At the ML-r2SCAN+rVV10 with HSE06 band edges level, PtS(110) deposited on CaMg₂Bi₂(0001) shows a valence band offset ΔE_v (positive if lower in the substrate) of -1.09 eV.
According to ML-r2SCAN+rVV10 with HSE06 band edges, Immm Rb2PtS2(011) on Pm-3m KMnF3(100) has a valence band offset ΔE_v (positive if lower in the substrate) of 1.72 eV.
At the ML-r2SCAN+rVV10 with HSE06 band edges level, GdGaO₃(100) deposited on TiO₂(112) [I4₁/amd], fit 2 (remark: 4f levels left out) shows a valence band offset ΔE_v (positive if lower in the substrate) of -0.33 eV.
According to ML-r2SCAN+rVV10 with HSE06 band edges, P-3m1 MgBr2(0001) on F-43m ZnS(110) has a valence band offset ΔE_v (positive if lower in the substrate) of -1.20 eV.